Output of a DFT surrogate (not first-principles results)

formula & functional & remark & ideal work of separation [J m-2] \\
\hline
P21/m HfTe3(001) on R-3m Tl2O(0001) & ML-r²SCAN+rVV10 & this method failed a lab check & 0.3 \\